Estimates for ideal, clean interfaces

With ML-r²SCAN+rVV10, we obtain for hexagonal ScB2(11-20) with a marcasite-type CuSe2(010) overlayer a work per unit area to separate the interface into two free surfaces of 2.69 J m⁻².
With ML-r²SCAN+rVV10, we obtain for β-TeO3(01-12) with a hexagonal LaZn5(11-21) overlayer (remark: this method failed a lab check: work of separation) a work per unit area to separate the interface into two free surfaces of 4.39 J m⁻².